Surrogate-model predictions for materials that may not exist.

monoclinic Mg3Zn7Cd2(001) slab (C2/m)
functional: ML-r2SCAN
E_surf: 0.68 J m-2